Estimates only: a machine-learned model predicted what each named method would give, and no value below is a calculation or measurement. Some random noise has been added.

Result for the defect formed when the Hf vacancy captures an extra Ag atom between lattice sites in Hf0.5Zr0.5O2 in hafnia's polar orthorhombic form, with Hf and Zr in alternate (001) planes, ML-HSE06 level, association energy (energy released on pairing, with all species neutral): about 8.6 eV.
The ML-HSE06 prediction for the defect-defect binding energy of the Ag_Si substitutional defect as a nearest neighbour of one Au atom in an interstitial position in Si3N4 (remark: all defects neutral) is 1.9 eV.
Modelling a pair of adjacent defects in InGaZnO4 (P2/m) comprising substitutional Se on the O site and the Cr_Zn substitutional defect with ML-HSE06, one finds that the association energy (energy released on pairing, with all species neutral) is -0.3 eV.
Entry for Y on the Al sublattice directly beside substitutional Pd on the Al site in Al2O3 (R-3c): ML-HSE06 neutral-pair binding energy (positive when the pair is more stable than its separate neutral parts) = 1.10 eV.
Evaluating the pairwise binding energy for a defect pair in bulk 2H-WSe2 with Mn at a site normally held by W next to Sb occupying one Se site (remark: all defects neutral) with ML-HSE06 gives 0.69 eV.
For the first-neighbour pair formed by F at an interstitial site and an extra Au atom between lattice sites in HfZrO4 (remark: all defects neutral), the pairwise binding energy expected from ML-HSE06 is 2.3 eV.
Evaluating the pairwise binding energy for AlN (P63mc) with Zr at an interstitial site sitting right next to a single Ru atom replacing Al (remark: all defects neutral) with ML-HSE06 gives about 4.3 eV.
The ML-HSE06 number for the defect binding energy (pair and separate parts all uncharged, positive means bound) of the first-neighbour pair formed by interstitial Ru and the H-on-O substitution in SnO2 is 2.5 eV.
In the case of Sb substituting for F adjacent to La on the Ca sublattice in CaF2 (Fm-3m), the pair binding energy (neutral charge states, negative if unbound) from ML-HSE06 is 3.4 eV.
With exchange and correlation described by ML-HSE06, the binding energy (neutral pair relative to its separate neutral parts, positive if bound) for Sr occupying one Ge site directly beside the C interstitial in quartz-type GeO2 is 3.8 eV.
In this work, the pairing energy (isolated neutral defects minus neutral pair, positive if bound) for a complex of the Zn_i defect and Co occupying one Cu site at nearest-neighbour separation in cuprite Cu2O at the ML-HSE06 level is 1.60 eV.
For the first-neighbour pair formed by one In atom in place of a host La atom and Zr occupying one La site in hexagonal La2O3, the ML-HSE06 neutral-pair binding energy is 0.4 eV.
Based on ML-HSE06, the pairing energy (isolated neutral defects minus neutral pair, positive if bound) for zircon, ZrSiO4 containing Ag at a site normally held by Si and an interstitial Mo atom as nearest neighbours is estimated at 7.75 eV.
For reference, the ML-HSE06 neutral-pair binding energy for the nearest-neighbour configuration of one Sb atom in place of a host O atom and the Pt interstitial in orthorhombic Si2N2O is 4.3 eV.
Density functional theory with ML-HSE06 puts the pairwise binding energy for Co on the Si sublattice directly beside a single Mn atom replacing Si in hafnon, HfSiO4 (remark: all defects neutral) at 0.8 eV.
The pairing energy (isolated neutral defects minus neutral pair, positive if bound) obtained with ML-HSE06 for one Re atom in place of a host Zn atom and Y at a site normally held by Zn in adjacent positions in the ZnS lattice is 0.9 eV.
